Estimated by a model fitted to DFT

[surrogate r2SCAN+rVV10] Pm-3m TiIr3(111) on P-1 Mg2V2O7(001) (remark: this method failed a lab check: work of separation): work per unit area to separate the interface into two free surfaces = 1.45 J/m²
[surrogate r2SCAN+rVV10] tetragonal SrCu2O2(100)/cubic K2Se(111) junction: work per unit area to separate the interface into two free surfaces = 0.76 J/m²